Values estimated by a neural network for possibly hypothetical materials (not first-principles results).

| formula | symmetry | theory | bulk modulus [GPa] |
|---|---|---|---|
| Ni6GaGe | Fm-3m | ML-r²SCAN | 210 |
| B7 Ta1 Y3 | Cmcm, orthorhombic | ML-r²SCAN | 168 |
| PdIn15Sb16Te8 | P1 | ML-r2SCAN+rVV10 | 31.3 |
| Rh1 S4 Y5 | I4/mmm, tetragonal | ML-r2SCAN+rVV10 | 95 |
| Al2 Mn1 Rh1 | I4/mmm, tetragonal | ML-r2SCAN+rVV10 | 142 |
| B6 La1 Pd12 | Pc, monoclinic | ML-r²SCAN | 173 |
| B4 C4 Mo3 Ti1 | P-1, triclinic | ML-r²SCAN | 302 |
| Mg4 P14 Pd26 Sr7 | Pmmm, orthorhombic | ML-r²SCAN | 115 |
| Co2 Hf2 Mn3 | C2/m, monoclinic | ML-r²SCAN | 121 |
| Ni1 Se3 Sr1 Y1 | C2/m, monoclinic | ML-r²SCAN | 55 |
| Al2 As4 Be1 In4 Se4 | I-4m2, tetragonal | ML-r2SCAN+rVV10 | 55 |
| Ag2 Ba2 Zn15 | R-3m, rhombohedral | ML-r²SCAN | 66 |
| Al5 La5 Mo1 O18 Sr1 | P4mm, tetragonal | ML-r²SCAN | 198 |
| W4GaNi4Rh3 | Pmm2 | ML-r²SCAN | 281 |
| In6ON5Br | Cc | ML-r2SCAN+rVV10 | 99 |
| SO3 | P21/m | ML-GGA-PBEsol | 12.6 |
| FeGa4Cu2 | C2/m | ML-r²SCAN | 98 |
| C17H12BrNO | P-1 | ML-r²SCAN | 10.8 |
| Mn1 Sb12 Sc23 Te12 | R3, rhombohedral | ML-r²SCAN | 64 |
| Ca1 La2 N1 Sn1 | P4/mmm, tetragonal | ML-r²SCAN | 70 |
| Co4NiIr4 | I4/mmm | ML-r²SCAN | 259 |
| Al1 Eu2 Na1 P3 | C2/m, monoclinic | ML-r²SCAN | 49.4 |
| N4 Nb2 Sr1 | Cc, monoclinic | ML-r²SCAN | 49.2 |
| Nb1 S2 Sc1 Tl2 | R-3m, rhombohedral | ML-r2SCAN+rVV10 | 73 |